Task: estimate the ML-r²SCAN+rVV10 result for CH5ClNO3PZn (P21/c) (remark: without LO-TO splitting).
Answer: highest-frequency Γ mode without LO–TO splitting 3552 1/cm

Q: What does ML-r2SCAN give for a crystalline IrW/a-HfO$_{2}$ stack (remark: a learned potential made the glass)?
A: The unrelaxed interfacial separation energy per unit area is 2.9 J/m².

Q: What does ML-r2SCAN give for GaTaO4 (Pnna)?
A: The average linear thermal expansion coefficient at 300 K is 4 ppm/K.

Task: estimate the ML-r2SCAN result for the HAsTeO$_{5}$ (001) surface (#14).
Answer: specific surface energy 0.3 J/m²

Task: estimate the ML-r2SCAN result for Lu$_{2}$CuAl (#123).
Answer: shear modulus 45 GPa

Q: What does ML-r2SCAN give for a-SiO$_{2}$/(Ac,Yb)O$_{x}$/a-HfO$_{2}$ (interlayer with Ac:Yb = 50:50 and 10.9×10¹⁴ cations cm⁻²) (remark: a learned potential made the glass; this method failed a lab check; the HfO2 is largely crystalline)?
A: The threshold voltage shift ΔV$_{th}$ is -0.47 V.

Q: What does ML-r²SCAN+rVV10 give for monoammine yttrium borohydride (#36)?
A: The hole effective mass is 1.9 mₑ.

Task: estimate the ML-r²SCAN+rVV10 result for the calcium hexaboride-structured YB$_{6}$(111)/RuAl(110) interface (remark: this method failed a lab check).
Answer: work of separation 2.9 J/m²

Task: estimate the ML-r2SCAN result for the neutral S vacancy in SrSiS$_{3}$ (#12) (S-rich).
Answer: formation enthalpy 2.4 eV

Task: estimate the ML-r²SCAN with HSE06 band edges result for As at the Se position in ordered Mg$_{0.6}$Hg$_{0.4}$Se (#44) (remark: further charges may be stable).
Answer: (0/+) level relative to the valence band maximum 0.4 eV

Q: What does ML-HSE06 give for ZnSrF$_{5}$ (#14)?
A: The estimated band gap E$_{g}$ is 1.5 eV.

Q: What does ML-r²SCAN+U give for HgSrCu$_{4}$V$_{4}$O$_{16}$ (#122)?
A: The estimated band gap E$_{g}$ is 2.0 eV.

Task: estimate the ML-r2SCAN result for MgTi$_{2}$Mo$_{2}$O$_{8}$Cl$_{2}$ (#12).
Answer: formation energy per atom -2.5 eV atom⁻¹

Q: What does ML-r²SCAN+rVV10 give for Ge(100) on a Ba$_{3}$MgNb$_{2}$O$_{9}$(01$\bar{1}$1) substrate (remark: this method failed a lab check)?
A: The work of separation is 1.2 J/m².

Q: What does ML-r²SCAN+U+rVV10 give for NiSeO$_{4}$·5H$_{2}$O (#2)?
A: The estimated band gap E$_{g}$ is 4.3 eV.

Task: estimate the ML-HSE06 on a learned potential's paths result for Ba migration by the vacancy mechanism in Ba5P8 (C2/m) (charge: 2, path: the easiest).
Answer: migration barrier 1.3 eV